Estimates, from a fitted model

For each compound: ML-estimated static dielectric constant; ML-estimated bulk modulus [GPa]
NdEuO3: 21.3 140
Mg₂SnSe₄: 11.2 43
Gd₂MnFeO₆: 21.5 170
Pr₂Ge₃O₃N₄: 13.8 120
LiNdO7Ta2: 34.7 120
Tm2Ni3In6S15: 18.6 64
Sr₂CoGe₂S₇: 9.6 44
Na₂.₁₈₄Li₀.₉₃₆VO₄: 7.0 49
YPO3 [Pnma]: 10.3 100
TbHfTaO₆: 24.1 170
LuHoO₃: 19.0 160
CaSr₄MnO₆: 14.9 100
GaCoO₃ [R3̄c]: 13.7 230
ZnMg2Ga2As4: 15.9 59
Ca₂SrSO₆: 10.4 90
Rb₂BaP₂O₇: 8.0 39